crystal; space group; functional; real part of the complex refractive index at 589 nm
LiBeN; P21/c; ML-r2SCAN shifted to the HSE06 gap; 2.05
LaAsF6; R-3; ML-r2SCAN shifted to the HSE06 gap + spin-orbit coupling; 1.62
CsRb2PdF5; P4/mbm; ML-r2SCAN shifted to the HSE06 gap; 1.55
MgMnHg(PO4)2F2; P1; ML-r2SCAN+U shifted to the HSE06 gap; 1.85
CsAg2TaSe4; Ama2; ML-r2SCAN+rVV10 shifted to the HSE06 gap; 2.52
NiScON; P4/mmm; ML-r2SCAN shifted to the HSE06 gap; 2.93
Li3TeSe3Br; R3m; ML-r2SCAN shifted to the HSE06 gap; 2.41
Sr2SbInS5; Cmc21; ML-r2SCAN shifted to the HSE06 gap + spin-orbit coupling; 3.07
TlNa2Pb2Br7; I4/mmm; ML-r2SCAN+rVV10 shifted to the HSE06 gap; 2.17
InAsSe3; P63mc; ML-r2SCAN+rVV10 shifted to the HSE06 gap; 5.13
K2Sc2HfSe6; C2/m; ML-r2SCAN+rVV10 shifted to the HSE06 gap; 2.75
Y2Te3; P21/m; ML-r2SCAN+rVV10 shifted to the HSE06 gap; 3.44
K3GaSe3; P21/c; ML-r2SCAN+rVV10 shifted to the HSE06 gap; 2.11
Ra2RbF8; P6/m; ML-r2SCAN shifted to the HSE06 gap; 1.68
Zn2FeAsO6; R3; ML-r2SCAN+U shifted to the HSE06 gap; 2.16
Sn13H14FS; P-1; ML-r2SCAN+rVV10 shifted to the HSE06 gap; 3.49
Cd2(VO4)(OH); P1; ML-r2SCAN shifted to the HSE06 gap; 2.01
CsAcTlInBr6; P-1; ML-r2SCAN+rVV10 shifted to the HSE06 gap; 1.99
Ca3Gd2In9Bi3O24; Cmcm; ML-r2SCAN shifted to the HSE06 gap; 2.13
Sb2O3; P21/c; ML-r2SCAN+rVV10 shifted to the HSE06 gap; 2.24
KZr(HPO4)(PO4); P2/c; ML-r2SCAN shifted to the HSE06 gap; 1.64
NbSF3; P42/mnm; ML-r2SCAN+rVV10 shifted to the HSE06 gap; 2.35
TlBeSbCl6; P3; ML-r2SCAN+rVV10 shifted to the HSE06 gap; 1.98
Zn2SbF8; C2/m; ML-r2SCAN shifted to the HSE06 gap; 1.58